Neural-network predictions for known or invented materials (not first-principles results)

Crystal, Space group, Theory, Remark, Result
monolayer SnSe on TaSe2, -, ML-r²SCAN+rVV10 with HSE06 band edges, this method failed a lab check, electron Schottky barrier 1.57 eV
calcium hafnate–BaZrxSn1−xO3 (x = 0.5) heterointerface on PbHfO3(001), -, an ML model of a dielectric-dependent hybrid with spin–orbit coupling, this method failed a lab check, ΔE_v (CaHfO3 relative to BaZr0.5Sn0.5O3) 0.14 eV
Na2EuGeO4, P3121, ML-r2SCAN, without LO-TO splitting, highest optical phonon frequency at Γ 758 cm⁻¹
Zr3Cd on amorphous HfO2, -, ML-r2SCAN, a learned potential made the glass, work of separation W_sep without relaxation 2.77 J m⁻²